At the ML-r2SCAN level, CoBi₃O₆ [C2/c, no. 15] shows a maximum local moment m_max of 2.7 μ_B.

According to ML-r2SCAN, Rh₂IrBi₅ [R3̄m, no. 166] has a maximum local moment m_max of 0.27 μ_B.